Machine-learning estimates, not calculations

Q: What does estimated r2SCAN+rVV10 give for ZnCr2O4(100) with a LaOCl(001) overlayer?
A: The W_sep is 1.33 J/m².

Task: estimate the estimated r2SCAN+rVV10 result for TaB(010) with a RuO2(110) overlayer.
Answer: W_sep 5.29 J/m²

Task: estimate the estimated r2SCAN+rVV10 result for Pd(111) with an Ir2P(111) overlayer.
Answer: W_sep 3.58 J/m²

Q: What does estimated r2SCAN+rVV10 give for Na2PtO2(011) with an InGaAs2(100) [zincblende (110)] overlayer?
A: The W_sep is 0.5 J/m².